Estimated by a model fitted to DFT

ordered Hf₀.₅Zr₀.₅O₂ (Pc, no. 7), Be(Hf)-Ta(Hf), chemically ordered alloy by ML-estimated DFT-HSE06 (remark: shallow levels aren't counted) => transition level below conduction band (-3/-5) 0.23 eV
diamond cubic Si (Fd-3m), vacancy of Si next to interstitial Cr by ML-DFT-HSE06 (remark: shallow levels aren't counted) => transition level below conduction band (+1/0) 0.87 eV
wurtzite AlN (P63mc), As on N's site next to Fe on Al's site by ML-estimated DFT-HSE06 (remark: shallow levels aren't counted) => transition level below conduction band (+1/0) 3.74 eV
alpha-Al2O3 (R-3c), Li on Al's site next to Ni on Al's site by estimated DFT-HSE06 (remark: shallow levels aren't counted) => transition level below conduction band (-3/-4) 0.58 eV
α-quartz SiO2 (P3221), Br on O's site next to Mg on Si's site by ML-DFT-HSE06 (remark: shallow levels aren't counted) => transition level below conduction band (0/-1) 5.17 eV
zinc-blende InP (F-43m), Ga on In's site next to Ga on P's site by ML-predicted DFT-HSE06 (remark: shallow levels aren't counted) => transition level below conduction band (-1/-2) 0.13 eV
rock salt magnesium monoxide, Ni(Mg)-Sc(Mg) by estimated DFT-HSE06 (remark: shallow levels aren't counted) => transition level below conduction band (+1/0) 1.81 eV
bixbyite scandium(III) oxide, La(Sc)-Clᵢ by surrogate DFT-HSE06 (remark: shallow levels aren't counted) => transition level below conduction band (0/-1) 1.85 eV
zinc blende Si₀.₅Ge₀.₅, Mg(Si)-V(Si), chemically ordered alloy by ML-estimated DFT-HSE06 (remark: shallow levels aren't counted) => transition level below conduction band (0/-1) 0.75 eV
beta-trisilicon tetranitride, Sn(Si)-Mnᵢ by estimated DFT-HSE06 (remark: shallow levels aren't counted) => transition level below conduction band (0/-1) 2.02 eV
cassiterite (tin(IV) oxide), Se(O)-Ta(Sn) by surrogate DFT-HSE06 (remark: shallow levels aren't counted) => transition level below conduction band (+5/+3) 2.53 eV